Machine-learning estimates, not calculations

When Na (110) deposited on orthorhombic perovskite-type CaTiO3 (001) is calculated with ML-r2SCAN+rVV10 (remark: this method failed a lab check: a work of adhesion's change between two substrates), the work of separation is 0.7 J/m².

When cubic ZrN (100) on a C15 YPt2 (110) substrate is calculated with ML-r2SCAN+rVV10, the work of separation is 2.3 J/m².

We ran ML-r2SCAN+rVV10 on hexagonal Zr (0001) on a tetragonal TaO2 (110) substrate and found that its work of separation is 3.3 J/m².

We ran ML-r2SCAN+rVV10 on CuAu (101) deposited on fluorite-type CdF2 (111) (remark: this method failed a lab check: a work of adhesion's change between two substrates) and found that its work of separation is 0.7 J/m².

We ran ML-r2SCAN+rVV10 on bcc Li (111) on a tetragonal BaZrN2 (001) substrate (remark: this method failed a lab check: work of separation) and found that its work of separation is 0.9 J/m².

We ran ML-r2SCAN+rVV10 on Pm-3m HoHg(110) on C2/c LuNbO4(010) (remark: this method failed a lab check: work of separation) and found that its work of separation is 1.4 J/m².

When hexagonal Sr3GaN3 (0001) on a scheelite CaWO4 (112) substrate is calculated with ML-r2SCAN+rVV10, the work of separation is 0.9 J/m².

We ran ML-r2SCAN+rVV10 on P-3m1 SrZn2P2(10-11) on F-43m CdTe(110) and found that its work of separation is 0.3 J/m².